# Neural-network predictions for known or invented materials (not calculations)

compound, method, result
In0.3125Ga0.6875As0.3125Sb0.6875–In0.375Al0.25Ga0.375Sb heterointerface (substrate: InAs(001)), ML-HSE06 with spin–orbit coupling, predicted energy gap of In0.3125Ga0.6875As0.3125Sb0.6875 0.294 eV
In0.1875Al0.4375Ga0.375As/Al0.125Ga0.875As0.1875Sb0.8125 on In0.375Al0.625As(001), ML-HSE06 with spin–orbit coupling, predicted energy gap of In0.1875Al0.4375Ga0.375As 1.44 eV
GaSb–GaP0.1875Sb0.8125 heterointerface (substrate: GaAs(001)), ML-HSE06 with spin–orbit coupling, predicted energy gap of GaSb 0.478 eV
In0.5Ga0.5As0.8125P0.1875–In0.5Al0.5As heterointerface (substrate: In0.625Al0.375As(110)), ML-HSE06 with spin–orbit coupling, predicted energy gap of In0.5Ga0.5As0.8125P0.1875 0.65 eV
Cd0.9375Mg0.0625Se–In0.25Al0.75Sb heterointerface (substrate: InP(001)), ML-HSE06 with spin–orbit coupling, predicted energy gap of Cd0.9375Mg0.0625Se 1.43 eV
In0.875Ga0.125As–GaAs heterointerface (substrate: GaAs(001)), ML-HSE06 with spin–orbit coupling, predicted energy gap of In0.875Ga0.125As 0.386 eV
GaAs0.125P0.875–In0.6875Ga0.3125P heterointerface (substrate: GaAs(001)), ML-HSE06 with spin–orbit coupling, predicted energy gap of GaAs0.125P0.875 1.62 eV
In0.625Al0.375As–CdS0.9375Se0.0625 heterointerface (substrate: GaSb(001)), ML-HSE06 with spin–orbit coupling, predicted energy gap of In0.625Al0.375As 0.82 eV